Surrogate-model predictions for possibly hypothetical materials (not calculations)

* ScWN3 in R3c, Zr on Sc's site: ML-r²SCAN with HSE06 band edges (remark: further charges may be stable) trap level Et − Ev (+1/0) 2.5 eV